Surrogate-model predictions (not calculations)

When HfNbV<sub>14</sub>C<sub>16</sub> (P-3c1, no. 165) is calculated with ML-r2SCAN, the specific heat at constant volume at 298 K is 0.467 J g⁻¹ K⁻¹. We ran ML-r2SCAN on BaPbSi2O6 (Cmcm) and found that its specific heat at constant volume at 298 K is 0.358 J g⁻¹ K⁻¹. We ran ML-r2SCAN on Sr<sub>2</sub>PdN<sub>3</sub>O<sub>10</sub> (Imma, no. 74) and found that its specific heat at constant volume at 298 K is 0.554 J g⁻¹ K⁻¹. When Mg<sub>3</sub>Zr<sub>2</sub>ZnO<sub>8</sub> (P-3, no. 147) is calculated with ML-r2SCAN, the specific heat at constant volume at 298 K is 0.596 J g⁻¹ K⁻¹. We ran ML-r2SCAN on Nb<sub>10</sub>AlCo<sub>7</sub>N<sub>8</sub> (P6<sub>3</sub>mc, no. 186) and found that its specific heat at constant volume at 298 K is 0.355 J g⁻¹ K⁻¹. We ran ML-r2SCAN on Nd<sub>6</sub>Te<sub>3</sub>Se<sub>3</sub>N<sub>2</sub> (P-1, no. 2) and found that its specific heat at constant volume at 298 K is 0.215 J g⁻¹ K⁻¹. When palladium trifluoride (PdF<sub>3</sub>) (R-3c, no. 167) is calculated with ML-r2SCAN, the specific heat at constant volume at 298 K is 0.524 J g⁻¹ K⁻¹. We ran ML-r2SCAN on ZnFe<sub>4</sub>S<sub>8</sub> (F-43m, no. 216) and found that its specific heat at constant volume at 298 K is 0.529 J g⁻¹ K⁻¹. When C3InH9 (P-1) is calculated with ML-r²SCAN+rVV10, the specific heat at constant volume at 298 K is 0.818 J g⁻¹ K⁻¹. When Ag3TeAsSeS2 (P-1, triclinic) is calculated with ML-r²SCAN+rVV10, the specific heat at constant volume at 298 K is 0.282 J g⁻¹ K⁻¹. We ran ML-r2SCAN on Sr<sub>18</sub>Ca<sub>15</sub>Mg<sub>4</sub>VNi (Pnma, no. 62) and found that its specific heat at constant volume at 298 K is 0.406 J g⁻¹ K⁻¹. When BaGaSnH (R3m) is calculated with ML-r2SCAN, the specific heat at constant volume at 298 K is 0.245 J g⁻¹ K⁻¹. When Ba<sub>2</sub>AgTlO<sub>6</sub> (I4/m, no. 87) is calculated with ML-r2SCAN, the specific heat at constant volume at 298 K is 0.315 J g⁻¹ K⁻¹. We ran ML-r2SCAN on Ba3Lu2Sb2O9F4 (P3m1) and found that its specific heat at constant volume at 298 K is 0.339 J g⁻¹ K⁻¹. When HfGeF<sub>6</sub> (P-43m, no. 215) is calculated with ML-r²SCAN+rVV10, the specific heat at constant volume at 298 K is 0.469 J g⁻¹ K⁻¹. When Ag3Ge5P6 (I-43m) is calculated with ML-r2SCAN, the specific heat at constant volume at 298 K is 0.360 J g⁻¹ K⁻¹.